Estimates for ideal, clean interfaces

compound	method	work of interfacial separation [J/m2]
P6/mmm SrPd5(0001) on Fd-3m SrPd2(111)	ML-r2SCAN+rVV10	2.85